Surrogate-model predictions

the P6$_3$/mcm Ti$_5$Si$_3$ (10$\bar{1}$0)/I4/mmm La$_2$BiO$_2$ (101) interface was studied in ML-estimated r2SCAN+rVV10, where its work of separation equals 2.3 J/m².

Fd-3m LaPt2(100) on P63/mmc BaAgP(10-10) was studied in ML-estimated r2SCAN+rVV10 (remark: this method failed a lab check: work of separation), where its work of separation equals 1.7 J/m².

the P6$_3$/mmc Tc (10$\bar{1}$0)/R$\bar{3}$m RbSmSe$_2$ (10$\bar{1}$4) interface was studied in ML-estimated r2SCAN+rVV10 (remark: this method failed a lab check: work of separation), where its work of separation equals 1.6 J/m².

Within ML-estimated r2SCAN+rVV10, P63/mmc AuSn(10-11) on P3121 BiPO4(10-10) (remark: this method failed a lab check: work of separation) is found to have a work of separation of 0.6 J/m².

Pnma Ca2Ge(100) on R-3c Fe2O3(0001) was studied in ML-estimated r2SCAN+rVV10, where its work of separation equals 3.1 J/m².

P6/mmm YB2(10-11) on Pm-3m TbMg(110) was studied in ML-estimated r2SCAN+rVV10, where its work of separation equals 2.1 J/m².

the Fd$\bar{3}$m ZrW$_2$ (110)/Fm$\bar{3}$m GeTe (100) interface was studied in ML-estimated r2SCAN+rVV10 (remark: this method failed a lab check: work of separation), where its work of separation equals 3.4 J/m².

Within ML-estimated r2SCAN+rVV10, the I4/mmm In (001)/P$\bar{3}$m1 La$_2$O$_3$ (01$\bar{1}$1) interface (remark: this method failed a lab check: work of separation) is found to have a work of separation of 0.6 J/m².

the Pm$\bar{3}$n Mo$_3$Si (111)/P6$_3$/mcm Sc$_5$Si$_3$ (0001) interface was studied in ML-estimated r2SCAN+rVV10, where its work of separation equals 3.5 J/m².

the I4$_1$/amd Sn (110)/P6$_3$/mmc Hf (0001) interface was studied in ML-estimated r2SCAN+rVV10, where its work of separation equals 2.9 J/m².

the Pm$\bar{3}$m Cu$_3$Au (100)/I4/mmm NbPd$_3$ (001) interface was studied in ML-estimated r2SCAN+rVV10, where its work of separation equals 4.7 J/m².

Within ML-estimated r2SCAN+rVV10, the Pbcn Mo$_2$C (101)/P4/mcc NbTe$_4$ (110) interface is found to have a work of separation of 2.4 J/m².

Within ML-estimated r2SCAN+rVV10, the Fm$\bar{3}$m CaO (100)/I4$_1$/a SrAu$_2$O$_4$ (110) interface is found to have a work of separation of 1.3 J/m².

Within ML-estimated r2SCAN+rVV10, La(111) on RuB2(110) (ruthenium diboride structure) (remark: this method has passed no lab check, and failed one on pairs that react) is found to have a work of separation of 3.1 J/m².

the Fm$\bar{3}$m Al (100)/Pm$\bar{3}$m BaNbO$_3$ (110) interface was studied in ML-estimated r2SCAN+rVV10, where its work of separation equals 1.4 J/m².

Within ML-estimated r2SCAN+rVV10, Pnma YCuS2(001) on R-3m KYS2(0001) is found to have a work of separation of 0.6 J/m².